Estimates for ideal, clean interfaces

Q: What does ML-r²SCAN+rVV10 give for a TiRu (111)/TaIrTe₄ (001) stack?
A: The work of separation is 2 J/m².

Q: What does ML-r²SCAN+rVV10 give for a HoRh (111)/BaCu₂Se₂ (001) stack (remark: this method failed a lab check: work of separation)?
A: The work of separation is 2.6 J/m².

Task: estimate the ML-r²SCAN+rVV10 result for Fm-3m YSb(100) on P4/nmm InBi(001).
Answer: work of separation 0.5 J/m²

Q: What does ML-r²SCAN+rVV10 give for a ZrTe (112̄0)/KO (111) stack (remark: this method failed a lab check: work of separation)?
A: The work of separation is 0.3 J/m².

Task: estimate the ML-r²SCAN+rVV10 result for Fm-3m Pt(100) on F-43m BP(100) (remark: this method failed a lab check: work of separation).
Answer: work of separation 4.7 J/m²

Q: What does ML-r²SCAN+rVV10 give for a Ti (101̄0)/HoRh (100) stack?
A: The work of separation is 4.7 J/m².

Q: What does ML-r²SCAN+rVV10 give for a MgCl₂ (0001)/BaSnF₆ (112̄0) stack?
A: The work of separation is 0.2 J/m².

Q: What does ML-r²SCAN+rVV10 give for an Au (111)/ThCu₂P₂ (0001) stack (remark: this method failed a lab check: work of separation)?
A: The work of separation is 1.6 J/m².

Q: What does ML-r²SCAN+rVV10 give for a V₃Sb (110)/LaZn₅ (0001) stack?
A: The work of separation is 3.8 J/m².

Q: What does ML-r²SCAN+rVV10 give for R-3m LiPb(11-20) on Pm-3m FeRh(110)?
A: The work of separation is 2.1 J/m².

Task: estimate the ML-r²SCAN+rVV10 result for a PtGe₂ (110)/KLuS₂ (101̄4) stack (remark: this method failed a lab check: work of separation).
Answer: work of separation 0.5 J/m²

Q: What does ML-r²SCAN+rVV10 give for I-4 Ti3Ge(101) on R-3m B6P(01-12) (remark: this method failed a lab check: work of separation)?
A: The work of separation is 3.8 J/m².

Task: estimate the ML-r²SCAN+rVV10 result for P6/mmm HfB2(10-11) on P42/mnm MgF2(100) (remark: this method failed a lab check: work of separation).
Answer: work of separation 1.4 J/m²

Task: estimate the ML-r²SCAN+rVV10 result for Pm-3n V3Si(100) on Pm-3m LuMg(100).
Answer: work of separation 3.1 J/m²

Q: What does ML-r²SCAN+rVV10 give for Fm-3m YP(100) on I4/mcm SrS2(112) (remark: this method failed a lab check: work of separation)?
A: The work of separation is 0.6 J/m².

Task: estimate the ML-r²SCAN+rVV10 result for an In (101) coating on rock salt-structured NaF (110) (remark: this method failed a lab check: a work of adhesion's change between two substrates).
Answer: work of separation 0.4 J/m²